Estimated by a model fitted to DFT

Calculations on C_O–Re_Zr in baddeleyite (ZrO2) with ML-estimated HSE06 (remark: shallow levels aren't counted) yield a (+5/+3) CTL below the CBM of 2.97 eV. Calculations on interstitial Cu next to interstitial Li in monoclinic HfO2 (space group P21/c) with ML-predicted HSE06 (remark: shallow levels aren't counted) yield a (+4/+3) CTL below the CBM of 5.23 eV. With ML-HSE06, we obtain for Al_Ga–Ga_As in zinc-blende GaAs (space group No. 216) (remark: shallow levels aren't counted) a (0/-1) CTL below the CBM of 0.78 eV. With ML-estimated HSE06, we obtain for N_O–Te_O in tetragonal rutile SnO2 (remark: shallow levels aren't counted) a (+1/0) CTL below the CBM of 0.93 eV.